# Values estimated by a neural network for possibly hypothetical materials (not calculations)

ML-r2SCAN+U run on monoclinic Co4OsO8 (C2/m) finished: shear modulus of elasticity = 84 GPa
ML-r2SCAN+rVV10 run on Ca8Te4Se3S (R-3m) finished: shear modulus of elasticity = 33.2 GPa